Machine-learning estimates, not calculations

Na on In's site next to Ti on In's site in bixbyite In2O3 in Ia-3 was studied in estimated HSE06, where its association energy ((Na_In-Ti_In)^{0} from Na_In^{-1} + Ti_In^{+1}, > 0 is attractive) equals 0.78 eV.
The P_i–Cr_i pair in GaP was studied in estimated HSE06, where its association energy ((Cr_i-P_i)^{+2} from Cr_i^{+1} + P_i^{+1}, > 0 is attractive) equals 0.55 eV.
Within ML-predicted HSE06, Ga on Al's site next to interstitial Li in theta-Al2O3 in C2/m is found to have an association energy (neutral defects, > 0 is attractive) of 0.27 eV.
The La_In–As_O pair in ZnGaInO4 in P2/m (an ordered alloy) was studied in ML-HSE06, where its association energy (p-type limit, E_F = E_v, > 0 is attractive) equals 0.13 eV.
Within ML-estimated HSE06, Mg on Si's site next to Zn on C's site in 4H-SiC in P63mc is found to have an association energy ((Mg_Si-Zn_C)^{-3} from Mg_Si^{-2} + Zn_C^{-1}, > 0 is attractive) of -0.64 eV.
Within surrogate HSE06, the C_Zn–Ag_Zn pair in ZnO is found to have an association energy (n-type limit, E_F = E_c, > 0 is attractive) of 1.01 eV.
Interstitial Be next to interstitial F in BN in F-43m was studied in surrogate HSE06, where its association energy ((Be_i-F_i)^{-1} from Be_i^{0} + F_i^{-1}, > 0 is attractive) equals 0.93 eV.
Within ML-predicted HSE06, the K_W–Be_W pair in tungstenite (WS2) in P6_3/mmc is found to have an association energy (neutral defects, > 0 is attractive) of 2.54 eV.
Within ML-estimated HSE06, the H_i–Y_Mg pair in MgO is found to have an association energy ((Y_Mg-H_i)^{0} from Y_Mg^{+1} + H_i^{-1}, > 0 is attractive) of 1.06 eV.
The Zr_Ga–As_Sb pair in GaSb was studied in estimated HSE06, where its association energy ((As_Sb-Zr_Ga)^{-1} from As_Sb^{0} + Zr_Ga^{+1} + 2 e⁻, > 0 is attractive) equals 0.11 eV.
The Cl_Se–C_W pair in 2H-WSe2 was studied in ML-predicted HSE06, where its association energy (p-type limit, E_F = E_v, > 0 is attractive) equals 0.39 eV.
N on O's site next to Ta on Ga's site in beta-Ga2O3 in C2/m was studied in surrogate HSE06, where its association energy ((N_O-Ta_Ga)^{+4} from N_O^{+2} + Ta_Ga^{+2}, > 0 is attractive) equals -1.71 eV.
Within surrogate HSE06, the Na_i–Ga_Ti pair in rutile TiO2 is found to have an association energy ((Ga_Ti-Na_i)^{+1} from Ga_Ti^{0} + Na_i^{+1}, > 0 is attractive) of 0.17 eV.
The Sn_Mo–B_Mo pair in 2H-MoS2 in P6_3/mmc was studied in estimated HSE06, where its association energy ((B_Mo-Sn_Mo)^{-3} from B_Mo^{-1} + Sn_Mo^{-2}, > 0 is attractive) equals -0.15 eV.
The Li_i–K_i pair in alpha-quartz SiO2 in P3_221 was studied in ML-predicted HSE06, where its association energy ((K_i-Li_i)^{+2} from K_i^{+1} + Li_i^{+1}, > 0 is attractive) equals -1.02 eV.
Within surrogate HSE06, the W_Be–Ba_Be pair in alpha-BeO is found to have an association energy ((Ba_Be-W_Be)^{+2} from Ba_Be^{0} + W_Be^{+2}, > 0 is attractive) of 0.22 eV.
Ge on Si's site next to interstitial Na in β-Si3N4 in P63/m was studied in ML-estimated HSE06, where its association energy (neutral defects, > 0 is attractive) equals 0.78 eV.
Within ML-predicted HSE06, the Zr_Al–Se_N pair in AlN is found to have an association energy ((Se_N-Zr_Al)^{0} from Se_N^{+1} + Zr_Al^{-1}, > 0 is attractive) of 1.36 eV.
The Li_i–B_Si pair in sinoite (Si2N2O) was studied in estimated HSE06, where its association energy (n-type limit, E_F = E_c, > 0 is attractive) equals -0.31 eV.
The Mn_i–Zn_Si pair in Si was studied in surrogate HSE06, where its association energy (neutral defects, > 0 is attractive) equals 2.65 eV.
Within surrogate HSE06, the K_i–Al_Ge pair in Ge is found to have an association energy ((Al_Ge-K_i)^{0} from Al_Ge^{-1} + K_i^{+1}, > 0 is attractive) of 0.41 eV.
The K_i–Y_Ga pair in GaN was studied in ML-estimated HSE06, where its association energy (n-type limit, E_F = E_c, > 0 is attractive) equals 0.11 eV.
The H_i–Mo_Hf pair in ferroelectric orthorhombic HfO2 was studied in estimated HSE06, where its association energy ((Mo_Hf-H_i)^{-2} from Mo_Hf^{-1} + H_i^{-1}, > 0 is attractive) equals 0.19 eV.
Within ML-HSE06, the Cl_i–S_C pair in diamond (C) is found to have an association energy (neutral defects, > 0 is attractive) of 2.31 eV.
The Zn_Al–Te_As pair in AlAs was studied in ML-estimated HSE06, where its association energy (neutral defects, > 0 is attractive) equals 2.68 eV.
The S_O–Al_Sn pair in rutile SnO2 in P4_2/mnm was studied in ML-HSE06, where its association energy ((Al_Sn-S_O)^{+3} from Al_Sn^{-1} + S_O^{+4}, > 0 is attractive) equals 2.9 eV.
The K_i–Al_Zn pair in zinc-blende ZnS was studied in ML-HSE06, where its association energy (n-type limit, E_F = E_c, > 0 is attractive) equals 0.72 eV.
The N_As–Be_In pair in CuAu-I ordered GaInAs2 (an ordered alloy) was studied in ML-estimated HSE06, where its association energy (n-type limit, E_F = E_c, > 0 is attractive) equals -0.29 eV.
C on Al's site next to Re on Al's site in rhombohedral LaAlO3 in R-3c was studied in ML-predicted HSE06, where its association energy (neutral defects, > 0 is attractive) equals 0.93 eV.
O on Zr's site next to a vacancy of Hf in HfZrO4 in Pc (an ordered alloy) was studied in surrogate HSE06, where its association energy ((O_Zr-V_Hf)^{-8} from O_Zr^{-4} + V_Hf^{-4}, > 0 is attractive) equals -1.04 eV.
Within surrogate HSE06, the Na_Zr–C_O pair in monoclinic ZrO2 in P2_1/c is found to have an association energy (neutral defects, > 0 is attractive) of 8.28 eV.
Within surrogate HSE06, the Ga_O–C_Si pair in zircon-type HfSiO4 is found to have an association energy ((C_Si-Ga_O)^{+5} from C_Si^{0} + Ga_O^{+5}, > 0 is attractive) of 3.21 eV.